Estimates, from a fitted model

For each compound: ML-estimated band-gap energy [eV]; ML-estimated formation enthalpy [eV/atom]
Ge₇Se₁₀ is 1.89 -0.32
B2Se3 (P3121) is 2.20 -0.23
Tl₂GeS₃ is 2.09 -0.44
Cu₀.₄Zn₀.₆O is 2.14 -1.37
Ag2W0.2Cr0.8O4 (Pnma) is 1.85 -1.12
CdDyCsS₃ is 3.20 -1.67
InAgMg₂S₄ is 2.81 -1.09
In₃K₃Ge₇Se₂₀ is 2.20 -0.62
Rb2SnBr5.9I0.1 is 2.77 -1.44
NiMnLu₂S₆ is 0.79 -1.47
BaCsCeS3 is 2.61 -2.23
Ba₂Nb₃O₁₀Rb is 3.26 -3.05
La2RbS2ScTe3 is 1.44 -1.88
NaTa0.8V0.2O3 is 3.43 -2.78
Sn₀.₀₃Ge₀.₉₇Se is 1.13 -0.28
RbAg2AsS4 is 2.43 -0.45